Pu2O5 (C2/c) | ML-r²SCAN | average lattice thermal conductivity κL at 300 K without isotope scattering (Boltzmann transport equation, r2SCAN): 6.3 W/mK
Al0.375Ga0.625As0.8125P0.1875–AlAs0.625Sb0.375 heterointerface, (110) orientation, at the in-plane lattice constant of GaAs | ML-HSE06+SOC (remark: this method failed a lab check) | hole barrier from Al0.375Ga0.625As0.8125P0.1875 into AlAs0.625Sb0.375: -0.45 eV
(001)-oriented HfScTlSe4 surface (Pnma) | an ML model of the study of adsorption in HSE06+D4 (starting from r2SCAN's structures) | ΔE_ads(NH3) at the HSE06-D4 level: -1.06 eV
Ti4RaO9 (Pmmn), Ra vacancy (Va_{Ra}) diffusion, ion charge: 2, path: the easiest | ML-HSE06 on a learned potential's paths | E_mig: 1.50 eV
a-(TiO2)0.487(GeO2)0.455(Al2O3)0.058 | ML-r2SCAN+rVV10 (remark: a learned potential made the glass) | energy of formation ΔEf: -2.58 eV atom⁻¹
a-(Al2O3)0.47(Ta2O5)0.239(SiO2)0.291 | ML-HSE (remark: a learned potential made the glass) | predicted band gap Eg including band-tail states: 5.01 eV
P4/mbm Nb3Si2(100) on I4/mmm ZrAl3(001), fit 2 | ML-r2SCAN+rVV10 (remark: this method failed a lab check) | separation work: 3.38 J m-2
a-(Ta2O5)0.443(La2O3)0.197(SiO2)0.361 | ML-HSE (remark: a learned potential made the glass) | predicted band gap Eg including band-tail states: 5.00 eV